These calculated values have been blurred a little, so none is exact

- monoclinic HfO2 (No. 14), S_O: approximate hybrid DFT (HSE06) acceptor ionization energy (0/-) 5.81 eV
- theta-Al2O3, Hf_Al-Hf_Al associate: approximate hybrid DFT (HSE06) (remark: the host may rearrange around Hf_Al–Hf_Al(-2)) complex binding energy (positive if bound) for Fermi level at the conduction band minimum 0.97 eV
- β-Si3N4 (P63/m), O on N's site next to P on Si's site: approximate hybrid DFT (HSE06) (0/2-) charge transition level below the CBM 1.38 eV
- 3C-SiC, O diffusing interstitially, neutral charge state: approximate DFT (r2SCAN) (remark: r2SCAN's barrier changed by +0.33 eV from the smaller supercell to the larger, so it may not be converged in the cell's size) barrier to long-range migration in three dimensions 2.49 eV
- rhombohedral LaAlO3 (No. 167), V_Al-Si_Al associate: approximate hybrid DFT (HSE06) (remark: the host may rearrange around Si_Al–v_Al(+1)) complex binding energy (positive if bound) for (Si_Al-V_Al)^{+} formed from Si_Al^{+} + V_Al^{0} 0.46 eV
- α-quartz SiO2 (P3221), Al on Si's site next to B on Si's site: approximate hybrid DFT (HSE06) (remark: the host may rearrange around Al_Si–B_Si(+1); the host may rearrange around Al_Si–B_Si(0)) (+/0) charge transition level above the VBM 0.2 eV
- monoclinic Ga2O3, Zn_Ga-Li_Ga associate: approximate hybrid DFT (HSE06) (0/-) charge transition level below the CBM 2.22 eV
- ordered Hf0.5Zr0.5O2 (No. 7), V_O-Sr_Hf associate, an ordered alloy: approximate hybrid DFT (HSE06) (2-/4-) charge transition level below the CBM 0.36 eV
- monoclinic ZrO2, Ge_Zr: approximate hybrid DFT (HSE06) (0/2-) charge transition level above the VBM 2.97 eV
- wurtzite AlN (P63mc), O on N's site next to a vacancy of Al: approximate hybrid DFT (HSE06) (remark: v_Al can rearrange into a lower defect) complex binding energy (positive if bound) for (O_N-V_Al)^{+} formed from O_N^{+} + V_Al^{0} 0.67 eV
- wurtzite GaN (P63mc), C on N's site next to P on N's site: approximate hybrid DFT (HSE06) complex binding energy (positive if bound) for (C_N-P_N)^{-} formed from C_N^{-} + P_N^{0} 0.13 eV
- α-quartz GeO2, Mg_Ge: approximate hybrid DFT (HSE06) (remark: the host may rearrange around Mg_Ge(0); the host may rearrange around Mg_Ge(+1)) (+/0) charge transition level above the VBM 0.3 eV
- InGaZnO4 (No. 10), Sn_Ga-F_O associate, an ordered alloy: approximate hybrid DFT (HSE06) complex binding energy (positive if bound) for neutral defects 0.24 eV
- diamond cubic Si, C_i-Ga_Si associate: approximate hybrid DFT (HSE06) (remark: the host may rearrange around Ga_Si–C_i(+1)) (+/0) charge transition level above the VBM 1.34 eV
- bixbyite Sc2O3, Na diffusing interstitially, 1+ charge state: approximate hybrid DFT (HSE06) barrier to long-range migration in three dimensions 1.72 eV
- BN (F-43m), Si on B's site next to Si on B's site: approximate hybrid DFT (HSE06) complex binding energy (positive if bound) for (Si_B-Si_B)^{0} formed from Si_B^{-} + Si_B^{+} 2.42 eV
- cubic diamond (C), C_i-S_C associate: approximate hybrid DFT (HSE06) (remark: the host may rearrange around S_C–C_i(-1)) complex binding energy (positive if bound) for (S_C-C_i)^{-} formed from S_C^{0} + C_i^{-} 5.38 eV